Task: estimate the ML-r²SCAN result for LaIn₂Ge [P4/mmm].
Answer: real dielectric function ε1(633 nm) -16.2

Task: estimate the ML-r²SCAN result for MoNiV₂ [Amm2].
Answer: real dielectric function ε1(633 nm) -1.2

Q: What does ML-r²SCAN+rVV10 give for Rh₄Bi₃P [Cmmm]?
A: The real dielectric function ε1(633 nm) is -0.3.

Task: estimate the ML-r²SCAN result for Mg₇IrPt₂ [P3m1].
Answer: real dielectric function ε1(633 nm) -11.2

Q: What does ML-r²SCAN give for Cr₂RhZr [I-4m2]?
A: The real dielectric function ε1(633 nm) is 3.3.

Q: What does ML-r²SCAN give for Sc₃Ni₉Sb₂Te₆N₄ [C2/m]?
A: The real dielectric function ε1(633 nm) is 4.2.

Q: What does ML-r²SCAN give for CaMg10Pt2 [Fmmm]?
A: The real dielectric function ε1(633 nm) is -15.9.

Q: What does ML-r²SCAN give for Al₂ZnAs [Amm2]?
A: The real dielectric function ε1(633 nm) is 9.3.